1. BaY2Mg2C3 in P4/mmm: ML-DFT-r2SCAN G 38.4 GPa